# ML estimates for real and hypothetical materials (not calculations)

crystal & case & theory & remark & formation energy with the Fermi level at midgap [eV] \\
\hline
perovskite LaRhO$_{3}$ & Sr$_\text{La}$ center, in the growth that favours it most & ML-r2SCAN with HSE06 band edges & further charges may be stable & -0.05 \\